Surrogate-model predictions for real and hypothetical materials (not calculations):

Mg2Rh4Pd2B (I4/mmm) by ML-DFT-r2SCAN -> formation energy with spin-orbit coupling -0.41 eV/atom
SbMgInAu (F-43m) by ML-DFT-r2SCAN -> formation energy with spin-orbit coupling -0.22 eV/atom
C$_6$H$_{14}$N$_4$O$_4$S (C2/c) by ML-r²SCAN+rVV10 -> formation energy with spin-orbit coupling -0.43 eV/atom
La$_{27}$Y$_6$Mg$_4$Pt$_8$ (P-1) by ML-DFT-r2SCAN -> formation energy with spin-orbit coupling -0.51 eV/atom